Estimates, from a fitted model

For each compound: ML-estimated band gap [electronvolts]; ML-estimated static relative permittivity; ML-estimated total thermal conductivity [W/(m K)]; ML-estimated heat of formation [eV/atom]
Ba2CeSb2N6 | 2.0 21.6 2.95 -0.63
BiSBr0.46Cl0.54 | 1.8 43.0 0.75 -0.65
KGaGe2S6 | 3.2 9.3 1.25 -0.8
Se0.99S0.01 | 1.9 11.6 1.29 0.04
MgZn3P2H2O10 | 5.7 7.8 2.34 -2.2
Sn0.82Co0.18O2 | 3.1 13.2 14.3 -1.8
Li2S0.6Se0.4O4 | 6.2 5.9 1.85 -1.9
Tl1.95Cu0.05SnAs2Se6 | 1.1 34.6 0.498 -0.30
NaPrGa4Se8 | 2.5 12.2 0.74 -1.1
Ni0.95Co0.05S | 0.48 15.6 10.0 -0.50
Cs4HgSe3TeHO0.5 | 1.7 9.1 0.330 -1.0
Ba5In4Se4O7 | 2.2 14.6 2.03 -2.2
In2ZrBr5.75I0.25 (space group P4/mnc) | 2.6 21.4 0.433 -1.2
In2SiPbS6 | 2.2 21.7 0.73 -0.73
Be0.97Cd0.03Se | 4.0 7.5 31.3 -0.9
Pr3Mo4O16F | 3.5 13.1 1.83 -2.7